ML-DFT-r2SCAN gives Nb₂Ta₃Co in R3̄m, no. 166 an imaginary part of the dielectric function at 633 nm of 30.8.
ML-DFT-r2SCAN gives MnGa₄In in F4̄3m, no. 216 an imaginary part of the dielectric function at 633 nm of 34.3.
ML-DFT-r2SCAN gives Sc₃Ge₅ in P4/mmm, no. 123 an imaginary part of the dielectric function at 633 nm of 25.2.
ML-DFT-r2SCAN predicts that Sr₂Ni₅Sn in Pbam, no. 55 has an imaginary part of the dielectric function at 633 nm of 15.1.
ML-DFT-r2SCAN gives BaIr₆As₂ in P4/mmm, no. 123 an imaginary part of the dielectric function at 633 nm of 26.1.
ML-DFT-r2SCAN gives Ni₄Pt₅Pu in P4/mmm, no. 123 an imaginary part of the dielectric function at 633 nm of 24.2.
ML-DFT-r2SCAN gives Au₂BiSnSe₄ in R3m, no. 160 an imaginary part of the dielectric function at 633 nm of 18.5.
ML-DFT-r2SCAN predicts that RhCuGa in F4̄3m, no. 216 has an imaginary part of the dielectric function at 633 nm of 17.5.
ML-DFT-r2SCAN gives TbH in P4₂/mmc, no. 131 an imaginary part of the dielectric function at 633 nm of 8.7.
ML-DFT-r2SCAN gives Ca₃Ga₃Fe₄Ag₆Sn₂Ge₅ in I4mm, no. 107 an imaginary part of the dielectric function at 633 nm of 18.3.
ML-DFT-r2SCAN predicts that ErNi₄B in P6/mmm, no. 191 has an imaginary part of the dielectric function at 633 nm of 24.3.
ML-DFT-r2SCAN predicts that Al2Fe3Pd3Pt5 in P-3 has an imaginary part of the dielectric function at 633 nm of 24.7.
ML-DFT-r2SCAN gives MgZnNi₃Ru₆Pt₂ in P3̄m1, no. 164 an imaginary part of the dielectric function at 633 nm of 34.7.
ML-DFT-r2SCAN predicts that Ti₆PtAs₂ in P6̄2m, no. 189 has an imaginary part of the dielectric function at 633 nm of 24.1.
ML-DFT-r2SCAN gives ScIr2Ag in P4/mmm an imaginary part of the dielectric function at 633 nm of 23.2.
ML-DFT-r2SCAN predicts that Ca4Fe8Si7Ge in I4/mmm has an imaginary part of the dielectric function at 633 nm of 16.4.
ML-DFT-r2SCAN predicts that Rh₂NiC in I4/mmm, no. 139 has an imaginary part of the dielectric function at 633 nm of 25.5.
ML-r²SCAN+rVV10 predicts that Nb₂N₃ in P6₃/mmc, no. 194 has an imaginary part of the dielectric function at 633 nm of 7.8.
ML-DFT-r2SCAN predicts that Cu₂AuAl₂ in C2/m, no. 12 has an imaginary part of the dielectric function at 633 nm of 22.8.
ML-DFT-r2SCAN predicts that TaMn2Al6NiTe in P4/mmm has an imaginary part of the dielectric function at 633 nm of 20.0.
ML-DFT-r2SCAN predicts that Co₂Pt₂GeZn in Pmm2, no. 25 has an imaginary part of the dielectric function at 633 nm of 22.2.
ML-DFT-r2SCAN gives Ti₂SnC (titanium tin carbide) in R3m, no. 160 an imaginary part of the dielectric function at 633 nm of 17.6.
ML-DFT-r2SCAN predicts that SmAuSn₂ in P2₁/m, no. 11 has an imaginary part of the dielectric function at 633 nm of 26.3.
ML-DFT-r2SCAN predicts that Ba₄Zn₇In₆Pt in Pmmm, no. 47 has an imaginary part of the dielectric function at 633 nm of 19.6.